Estimates, from a fitted model

Columns: ML-estimated fundamental band gap [eV]; ML-estimated compression modulus [GPa]; ML-estimated modulus of elasticity [GPa]; ML-estimated thermal conductivity [W/(cm K)]
Mn2P3Cl = 0.92, 63, 131, 0.058
MoSe1.92S0.08 = 1.51, 46.6, 82, 0.241
Sr2CdSbP (space group Cmc21) = 1.15, 42.5, 62, 0.0106
AlAg(PSe3)2 = 2.15, 33.3, 41.5, 0.0149
Cd0.75Hg0.25As2Se4 = 1.46, 27.9, 34.2, 0.0073
ordered GeS0.75Se0.25 (space group R3m) = 1.37, 37.4, 49.1, 0.0116
LaBiSTeO = 0.38, 53, 66, 0.0116
Cs2TiMo3O12 = 3.07, 37.3, 52, 0.0134
GaSn6S8 = 1.45, 31.0, 44.0, 0.0088
Na3ScRh3Br15 = 1.77, 17.4, 20.4, 0.0079
Cs0.25Rb0.75SbS2O8 = 4.57, 23.0, 36.1, 0.0134
LiBiO3 = 2.45, 90, 127, 0.0459
RbLa2Ag3Se5 = 1.85, 42.6, 53, 0.0060
Cs4Sn(FeBr4)3 (space group Pnma) = 2.26, 16.5, 20.7, 0.00451
AlSb0.61As0.39 = 1.66, 64, 87, 0.221
Na2.92In0.08ZnSbSe4 = 2.08, 26.2, 32.6, 0.0065